1. cesium hydrogen sulfide (CsSH) [#87]: ML-r2SCAN+rVV10 mean lattice thermal conductivity with one isotope of each element at 300 K by the Boltzmann equation in r2SCAN 1.1 W/(m K)
2. CoSn2 on β-Ga2O3(-201): ML-r2SCAN with HSE06 band edges (remark: this method failed a lab check) electron barrier 0.5 eV
3. IrPdB(130) surface [#11]: ML-DFT (r2SCAN) surface energy 1.9 J/m2
4. FeNbO3 [#63]: ML-hybrid DFT (HSE06) predicted band gap 0.9 eV
5. VZn3 on CdSe(10-10): ML-DFT (r2SCAN) interface energy 0.7 J/m²
6. Si0.71Al0.21Sc0.08O1.855 glass: ML-hybrid DFT (HSE06) (remark: a learned potential made the glass) predicted gap with tail states 5.8 eV
7. GaYAlOxNy glass (Ga:Y:Al = 64:25:11, O:N = 70:30): an ML model of a learned potential density 4.5 g/cm³
8. Si0.57La0.32P0.11O1.895 glass: ML-r2SCAN+rVV10 (remark: a learned potential made the glass) formation energy -3.2 eV/atom